Machine-learning estimates, not calculations

Compound & Method & Remark & Interfacial work of separation [J m⁻²] \\
\hline
HfRu(100) (Pm-3m)/Be(10-10) (P63/mmc) & ML-r2SCAN+rVV10 & - & 4.7 \\
Mg(10-10) (P63/mmc)/Nd2O2Te(103) (I4/mmm) & ML-r2SCAN+rVV10 & this method failed a lab check: work of separation & 0.78 \\
Pd7Se4(010) (P21212)/FeB(001) (Pnma) & ML-r2SCAN+rVV10 & - & 2.75 \\
P63/mmc PtSb(10-11) on Fm-3m MgS(100) & ML-r2SCAN+rVV10 & this method failed a lab check: work of separation & 0.77 \\
Ba(110)/Hf-terminated orthorhombic perovskite-type SrHfO3(101) & ML-r2SCAN+rVV10 & this method failed a lab check: a work of adhesion's change between two substrates & 1.42 \\
NdCd(100) (Pm-3m)/CoB(210) (Pnma) & ML-r2SCAN+rVV10 & - & 3.7 \\
HfH2(101) (I4/mmm)/TaP(103) (I41md) & ML-r2SCAN+rVV10 & - & 2.73 \\
Fd-3m LaNi2(100) on P42/mnm TaO2(110) & ML-r2SCAN+rVV10 & - & 2.18 \\
VTc(110) (Pm-3m)/YRh2(110) (Fd-3m) & ML-r2SCAN+rVV10 & - & 4.66 \\
Ti3O(0001) (P-31c)/SrMg(111) (Pm-3m) & ML-r2SCAN+rVV10 & - & 2.35 \\
TaIr3(100) (Pm-3m)/Sr4As2O(001) (I4/mmm) & ML-r2SCAN+rVV10 & this method failed a lab check: work of separation & 1.85 \\
TaB(001) (Cmcm)/Zr2Ni(110) (I4/mcm) & ML-r2SCAN+rVV10 & - & 4.74 \\